Properties predicted by machine learning for known or invented materials (not calculations):

| Formula | Theory | Remark | Schottky barrier Φn [eV] |
|---|---|---|---|
| hexagonal CdS (11-20) contacted by Zr5Al3C (10-10) | ML-r²SCAN+rVV10 with HSE06 band edges | this method failed a lab check | -0.13 |
| Ta3Se5 (001) [Cmcm] contacted by Hf5Te4 (100) | ML-r²SCAN+rVV10 with HSE06 band edges | this method failed a lab check | 0.42 |
| I41md NbAs(001) on R-3m KTbS2(10-14), fit 2 | ML-r²SCAN+rVV10 with HSE06 band edges | this method failed a lab check; 4f levels left out | 0.51 |
| Pa-3 PdSb2(111) on Imma SiB3(100) | ML-r²SCAN+rVV10 with HSE06 band edges | this method failed a lab check | 0.97 |
| P6/mmm TiB2(0001) on P212121 Ag2GeO3(010) | ML-r²SCAN+rVV10 with HSE06 band edges | this method failed a lab check | -0.10 |
| R-3m Sb(0001) on R-3m Bi2GeTe4(0001) | ML-r²SCAN+rVV10 with HSE06 band edges | this method failed a lab check | -0.45 |
| SiS2 (010) contacted by NbSb2 (001) | ML-r²SCAN+rVV10 with HSE06 band edges | this method failed a lab check | 1.40 |
| SiO2 (101) [I-42d] contacted by Ni2Si (001) | ML-r²SCAN+rVV10 with HSE06 band edges | this method failed a lab check | 3.44 |
| Ca2AsI (0001) contacted by NbPd3 (001) | ML-r²SCAN+rVV10 with HSE06 band edges | this method failed a lab check | 1.10 |
| LaOF (101) contacted by MgAg (111) | ML-r²SCAN+rVV10 with HSE06 band edges | this method failed a lab check | 2.32 |
| Bi2TeO6 (010) contacted by MoB (001) | ML-r²SCAN+rVV10 with HSE06 band edges | this method failed a lab check | 0.33 |
| AgAlO2 (10-10) contacted by ScB2 (11-20) | ML-r²SCAN+rVV10 with HSE06 band edges | this method failed a lab check | 0.64 |